ML-HSE06 + spin-orbit coupling gives InAlN (37.5% In)/MgZnO (18.75% Mg), strained to In0.25Ga0.75N (0001) (remark: this method failed a lab check) a CBM of Mg0.1875Zn0.8125O relative to In0.375Al0.625N of 0.17 eV.

ML-HSE06 predicts that PbCrP2O7 (P21/c) has a predicted E_g of 4.09 eV.